- HfSnO4 (#13): ML-r²SCANh static dielectric constant 15.2
- Al2SiO5 (Pnnm), (112) surface, from the bulk band edges: ML-r²SCAN ionization energy 8.82 eV
- Sc8B3Se2SO (#164): ML-r²SCAN formation energy -1.44 eV/atom
- TiAuZnAl (#47): ML-r²SCAN bulk modulus 131 GPa
- Au2HfS3 (#164), temperature: 300: ML-r²SCAN+rVV10 mean lattice thermal conductivity with one isotope of each element at 300 K by the Boltzmann equation in r2SCAN 2.38 W/(m K)
- 6H-SiC(0001) contacted by Ni5Ga3: ML-r²SCAN with HSE06 band edges (remark: this method failed a lab check) electron barrier 1.12 eV
- HoTi2La4 (I4/mmm), (101) surface: ML-r²SCAN adsorption energy of OOH by r2SCAN 1.26 eV
- Mg2InFeAg4F14 (I4/mmm): ML-r²SCAN formation energy -2.44 eV/atom
- NiAl(110) on BN(110) (zinc blende structure): ML-r²SCAN+rVV10 with HSE06 band edges electron barrier 2.86 eV
- GdNa16Al7B8O32 (#82): ML-r²SCAN formation energy -2.61 eV/atom
- 6H-SiC(0001) contacted by IrGe: ML-r²SCAN interface energy 1.22 J/m²
- SnP3 on H-terminated diamond(111): ML-r²SCAN with HSE06 band edges (remark: this method failed a lab check) electron barrier 4.82 eV
- Xe(111) (Fm-3m)/GaP(111)B (F-43m) heterojunction, lattice match 3: ML-r²SCAN+rVV10 with HSE06 band edges valence offset (film less substrate) -3.33 eV
- CdZnP4 (P41): ML-HSEsol (remark: without LO-TO splitting) highest zone-center phonon frequency 489 cm-1
- AlGaAs2(001) contacted by MoRh3: ML-r²SCAN with HSE06 band edges (remark: this method failed a lab check) electron barrier 0.96 eV
- a-Hf–Ca–O (29.8 at.% Hf, 5.3 at.% Ca and 64.9 at.% O): ML-r²SCAN with HSE06's shift (remark: a learned potential made the glass; this method failed a lab check) estimated Tauc gap 5.55 eV
- MgRhGe (P4/nmm), (001) surface: ML-RPBE adsorption energy of CH3 by RPBE 0.78 eV
- NaAl(SeO3)(OH)2 (#74), temp. 300 K: ML-r²SCAN isotopically pure lattice thermal conductivity 3.4 W/(m K)
- LuNiSb(100) (F-43m)/MgF2(101) (P42/mnm) heterojunction: ML-r²SCAN+rVV10 with HSE06 band edges valence offset (film less substrate) 7.01 eV
- InAlSi2S6 (#140), temp. 300 K: ML-r²SCAN+rVV10 isotopically pure lattice thermal conductivity 1.25 W/(m K)
- 2L-Ge5AlI2: ML-r²SCAN+rVV10 (remark: this method failed a lab check) work of separation 0.259 J/m²
- CdAlSbS (#160), tin atom occupying an antimony lattice site (Sn(Sb)): ML-r²SCAN+rVV10 with HSE06 band edges (remark: further charges may be stable) transition level above valence band (0/-1) 0.34 eV
- Pd3Ba/a-ZrO2 gate stack, with 4.5 O/nm² at the interface: ML-r²SCAN (remark: a learned potential made the glass; this method failed a lab check) effective work function 4.58 eV
- Li2Th3As4 (#186): ML-r²SCAN estimated band gap 0.00 eV